Machine-learning estimates for possibly hypothetical materials

orthorhombic Sr-La-Sn-Bi compound SrLa4SnBi5 (Cmmm, orthorhombic) by ML-r2SCAN+rVV10 => 11 component of the elastic stiffness tensor in Voigt notation 94 GPa